crystal & space group & case & theory & κ_L at 100 nm grain size [W/m-K] \\
\hline
MgIr₃(SO₄)₆ & #146 & at 300 K & ML-r2SCAN & 1.14 \\
CuGaO2 & P63/mmc & at 300 K & ML-r2SCAN & 15.0 \\